- La6Si2C (Pm-3m): ML-r²SCAN predicted electronic band gap 0.0 eV